Properties predicted by machine learning for possibly hypothetical materials (not calculations).

(01-15)-oriented SnNi2Cu2CoIn2 surface (R-3m); ML-DFT (r2SCAN); surface energy: 1.17 J/m2
(1 1 1)-oriented C15 Laves phase Pt2Ba surface; ML-DFT (r2SCAN); surface energy: 0.92 J/m2
film of CaTiO3(010) [Pnma] on BaO(100) [Fm-3m]; ML-r2SCAN+rVV10 (remark: this method failed a lab check); work of separation: 2.94 J/m²
MnSb2O4 (P4_2/mbc); ML-hybrid DFT (HSE06); electronic permittivity: 4.18
SnCa25Se27 (Imm2); ML-r2SCAN+rVV10; shear modulus: 31.6 GPa
film of WSe2(0001) [P6_3/mmc] on LiTaO3(11-20) [R3c]; ML-r2SCAN+rVV10 (remark: this method failed a lab check); work of separation: 0.33 J/m²
Mo2Ir2Sn (P4/mbm); ML-DFT (r2SCAN); plasma frequency: 3.77 eV
(2 0 3)-oriented CeSr2O4 surface (Cmce), from the bulk band edges; ML-DFT (r2SCAN); ionization potential: 4.58 eV
Ga(010) on LiAlO2(100) (γ-LiAlO2 structure); ML-r2SCAN+rVV10 with HSE06 band edges; electron barrier: 2.87 eV
Sr0.5Pb0.5Zr0.75Ti0.25O3/Ca0.5Pb0.5Sn0.5Ti0.5O3 (substrate: BaHf0.75Ti0.25O3(001)); an ML model of a dielectric-dependent hybrid+SOC (remark: this method failed a lab check); hole barrier from the first layer into the second: -0.06 eV
BiPtZr6 (Pm-3); ML-DFT (r2SCAN); plasma frequency: 2.84 eV
NiCdMg2Ge4O12 (C2/c); ML-hybrid DFT (HSE06); electronic permittivity: 3.36
SrMg2Si2 (I4/mmm); ML-DFT (r2SCAN); formation energy: -0.37 eV/atom
SnAuCa (Imm2); ML-DFT (r2SCAN); resistivity at 300 K: 33.4 μΩ cm
(1 0 5)-oriented Ti2Si surface (I4/mmm); ML-DFT (r2SCAN); surface energy: 2.06 J/m2
LaAlO3/CaxPb1−xSnO3 (x = 0.5) (substrate: CaTiO3(001)); an ML model of a dielectric-dependent hybrid+SOC (remark: this method failed a lab check); hole barrier from the first layer into the second: -0.99 eV